# ML estimates for materials that may not exist

ML-DFT-r2SCAN gives Ba₃Ge₂Ta₂ [Immm, #71] a phonon contribution to the Helmholtz free energy (T = 50 K) of 18.4 meV atom⁻¹.